These calculated values have been blurred a little, so none is exact.

System: substitutional Sb on Ge site 4 of plane 4, with 1 Ge and 3 Si nearest neighbors, in sample 9 of an amorphous Ti0.50(Si,Ge)0.50 contact to Si0.5Ge0.5; functional: approximate r2SCAN (VASP, relaxed, spin orbit: False); segregation energy with respect to a bulk site: -0.48 eV.
Q: What is the approximate HSE06 (Ansatz, unrelaxed) segregation energy with respect to a bulk site for the P dopant occupying Si site 1 in layer 3 of an amorphous Ti0.33(Si,Ge)0.67 contact to Si0.5Ge0.5 (1 Ge and 3 Si nearest neighbors, sample 3)? A: about -0.8 eV.
Within approximate r2SCAN (VASP, relaxed), the segregation energy with respect to a bulk site for P substituting for Si in the amorphous Ti0.50(Si,Ge)0.50 contact film on Si0.5Ge0.5 (site 16 with 3 Ti, 1 Ge and 4 Si neighbors, wide sample 10) comes to about -1.18 eV.
Approximate HSE06 (Ansatz, unrelaxed) segregation energy with respect to a bulk site for Ga substituting for Ge in plane 3 at the interface of amorphous Ti0.33(Si,Ge)0.67 on Si0.5Ge0.5 (site 4, with 1 Ti, 1 Ge and 3 Si neighbors, sample 4): -0.9 eV.
Applied to In for Si in plane 3 (site 4, with 1 Ti and 4 Si as neighbours) at a contact of amorphous Ti0.50Si0.50 on Si, sample 9, approximate r2SCAN (VASP, relaxed, force limit: 0.02, k points: 4, spin orbit: False) gives the segregation energy with respect to a bulk site as about -1.54 eV.
